Estimates for ideal, clean interfaces

1. Ta<sub>3</sub>N<sub>5</sub>(001) covered by Ca<sub>2</sub>Ga<sub>2</sub>O<sub>5</sub>(010): ML-predicted r2SCAN+rVV10 work of separation 2.1 J/m²
2. ThRh<sub>3</sub>(100) covered by fcc Co(100): ML-predicted r2SCAN+rVV10 work of separation 4.77 J/m²
3. Pm-3n Mo3Ga(110) on I4/mmm Sr4P2O(001): ML-predicted r2SCAN+rVV10 (remark: this method failed a lab check: work of separation) work of separation 2.04 J/m²
4. MgI<sub>2</sub>(0001) covered by tetragonal MoO<sub>2</sub>(001): ML-predicted r2SCAN+rVV10 (remark: this method failed a lab check: work of separation) work of separation 0.34 J/m²